Crystal  Space group  Case  Functional  Remark  Result
a-(Al2O3)0.341(HfO2)0.519(B2O3)0.141  -  -  ML-r²SCAN with HSE06's shift  a learned potential made the glass; this method failed a lab check  index of refraction (n) for 633 nm light 1.83
AuOsIrO6  P-31c  -  ML-DFT-r2SCAN  -  c_v at 298 K 0.26 J/g·K
Pt2Ag  Pnma  neutral silver monovacancy, Ag-rich limit  ML-DFT-r2SCAN  -  unrelaxed defect formation energy 1.1 eV
Ga2ZnWO6  R3  -  ML-r²SCAN+U and HSE06  -  position of the strongest infrared absorption band 440 1/cm